intermetallic Hf₂Zn₅Sn (No. 63) | ML-r2SCAN | formation energy per atom: -0.24 eV/atom
Ru(0001) coating on orthorhombic perovskite-structured LaGaO₃(120) | ML-r2SCAN+rVV10 with HSE06 band edges | barrier height ΦBn: 2.49 eV
zirconium molybdenum oxide (ZrMo₂O₇) (No. 2) | ML-r2SCAN+rVV10 | formation energy per atom: -2.58 eV/atom
Cr8Be (I4/mmm) | ML-r2SCAN | rigidity modulus: 116 GPa